Predictions of a model fitted to DFT for real and hypothetical materials:

| formula | space group | theory | result |
|---|---|---|---|
| strontium scandium iridium oxide SrSc2IrO6 | P2_1/c | ML-r2SCAN | predicted Eg (with SOC) 0.28 eV |
| Y2O2Te | Amm2 | ML-DD-r2SCANH with spin-orbit coupling | smallest vertical gap relative to the band gap Eg, both from DD-r2SCANH 0.820 eV |
| Hf-In-Sn compound HfIn2Sn2 | I4_1/amd | ML-r2SCAN | lowest principal unscreened plasma frequency 3.97 eV |
| La-Y-Pd-Pb compound La4Y2Pd6Pb9 | P2/m | ML-r2SCAN | interband contribution to ε2 at 1.25 eV 25.7 |
| Y2SnCu2 | P4/mbm | ML-r2SCAN | imaginary part of the dielectric constant at a wavelength of 633 nm 18.7 |
| gallium iron cobalt sulfide Ga8Fe9CoS10 | R-3m | ML-r2SCAN | daylight transmittance of a 10 nm film 30.7 % |
| C2S3 | R-3 | ML-r2SCAN | ωLO,max 1167 cm⁻¹ |
| Sr-Pd-Zn compound SrPd4Zn5 | P4/mmm | ML-r2SCAN | r.m.s. Fermi speed 6.94 ×10⁵ m/s |
| BaNa3Sr2Ca6Ga8Bi8 | Amm2 | ML-r2SCAN+rVV10 | ε′(633 nm) 8.2 |
| Ca-Pt-Ga compound Ca3Pt2Ga9 | Immm | ML-r2SCAN | interband contribution to ε2 at 1 eV 33.8 |
| Ca2BeSi2O7 | P-421m | ML-r2SCAN | ν of the strongest IR band 929 cm⁻¹ |
| Sc-Co-Mn compound Sc5CoMn4 | P4/mmm | ML-r2SCAN | r.m.s. Fermi speed 3.02 ×10⁵ m/s |